Estimated by a model fitted to DFT

1. cubic FeCo(110) on cubic V3Si(100): estimated r2SCAN+rVV10 work of separation 4.54 J/m²
2. hexagonal TaB2(0001) on cubic VN(100): estimated r2SCAN+rVV10 work of separation 3.41 J/m²